crystal; symmetry; case; method; remark; result
aluminum fluoride (AlF3); No. 167; Mg_Al center; ML-DD-RSH-CAM; further charges may be stable; (0/−1) defect level above the top of the valence band 4.16 eV
Sc3Ni8Ag; R3m; Ni migration by the vacancy mechanism, path: the easiest; ML-r2SCAN on a learned potential's paths; -; migration barrier Em 1.04 eV
copper(II) chromate (CuCrO4); No. 74; (112) facet; ML-r2SCAN+U+rVV10; -; IP 7.81 eV
HfPd3 on Si(111), with segregated B; -; -; ML-r2SCAN meta-GGA; -; interface energy 0.96 J/m²
amorphous Ir43Al33Ba24 oxide; -; -; ML-r2SCAN with HSE06's shift; "a learned potential made the glass; this method failed a lab check"; predicted Tauc-plot optical bandgap 3.85 eV
Mg2BiScO6; P21/c; -; ML-r2SCAN meta-GGA; -; effective mass of electrons 0.68 m0
intermetallic Pt3Hg2Ga; No. 191; -; ML-r2SCAN meta-GGA; -; formation enthalpy -0.27 eV/atom
intermetallic SrPdBi; No. 62; -; ML-r2SCAN meta-GGA; -; bulk elastic modulus 59 GPa
CdS0.125Se0.5625Te0.3125/In0.8125Al0.1875As on ZnTe(001); -; -; ML-HSE06 + SOC; this method failed a lab check; CBO (second layer − the first layer) -0.12 eV
non-crystalline W37As27Se36 (at.%); -; -; ML-r2SCAN+rVV10; a learned potential made the glass; mass density ρm 8.84 g/cm³
Y2TiTe4; C2/m; -; ML-r2SCAN+rVV10; -; unscreened plasma frequency 0.61 eV
GeSiSe3; No. 162; neutral V_Se center, Se-rich; ML-r2SCAN meta-GGA; -; energy of formation 1.50 eV
Pt2IrP (platinum iridium phosphide); No. 38; -; ML-r2SCAN meta-GGA; -; formation enthalpy -0.27 eV/atom
Mg13Ge2 (magnesium germanide); No. 12; (131) facet; ML-r2SCAN meta-GGA; -; work function 3.75 eV
Mn2H (manganese hydride); No. 21; -; ML-r2SCAN meta-GGA; -; room-temperature resistivity 39.0 μΩ-cm
intermetallic Ta2Nb3Mo2; No. 139; -; ML-r2SCAN, from the Fermi surface; -; mean free-carrier plasma frequency ωpl 6.99 eV
non-crystalline Ge46Te22Se12S20 (at.%); -; -; ML-r2SCAN meta-GGA; a learned potential made the glass; εs 21.3
Ti2CrGe6 (titanium chromium germanide); No. 21; -; ML-r2SCAN meta-GGA; -; shear modulus 94 GPa
Rh2Se2BrI; No. 8; -; ML-r2SCAN+rVV10; -; effective mass of electrons 0.45 m0
In3CoN4 (indium cobalt nitride); No. 8; (10-1) facet; ML-r2SCAN meta-GGA; -; specific surface energy 1.27 J/m²
F-43m BeTe(110) on Pnma P2O5(100); -; -; ML-r2SCAN+rVV10; this method failed a lab check; work of interfacial separation 0.17 J/m²
ordered In0.5Al0.5P; No. 115; (112) facet, from the bulk band edges; ML-r2SCAN+rVV10; -; IP 5.65 eV
La0.5Bi0.5Ga0.5Sc0.5O3/BaHf0.25Ge0.75O3 on CaZrO3(001); -; -; an ML model of a dielectric-dependent hybrid + SOC; this method failed a lab check; CBO (second layer − the first layer) -1.44 eV
BaDyAgTe3 (barium dysprosium silver telluride); No. 63; -; ML-HSE06 hybrid DFT; 4f levels left out; predicted bandgap 1.34 eV
Sr2Ag2SeTeF2; P4mm; Ag migration by the vacancy mechanism, charge: 1, path: the easiest; ML-r2SCAN on a learned potential's paths; -; migration barrier Em 0.05 eV
Ca3Ta22AgPd2W2; Cm; (010) surface; ML-r2SCAN meta-GGA; -; H2O adsorption energy using the regularized-restored SCAN (r²SCAN) functional -1.04 eV
I41md TaAs(001) on Fm-3m Co(100); -; -; ML-r2SCAN+rVV10; this method failed a lab check; work of interfacial separation 4.69 J/m²
BaBiInO4 (barium bismuth indium oxide); No. 11; -; ML-r2SCAN meta-GGA; without LO-TO splitting; top zone-centre optical mode 621 cm^-1
CaTa3CuSiO10; No. 189; at 300 K; ML-r2SCAN meta-GGA; -; isotopically pure lattice thermal conductivity 1.98 W/(m·K)
KRb4Np2Pa2Br15; No. 11; -; ML-r2SCAN+rVV10; -; effective mass of electrons 12.2 m0
Mg2CdTe3 (magnesium cadmium telluride); No. 9; -; ML-r2SCAN+rVV10, averaged at 300 K; -; average effective mass of holes 0.91 m0
Ba2ThO4; Pbam; -; ML-r2SCAN meta-GGA; -; effective mass of electrons 0.60 m0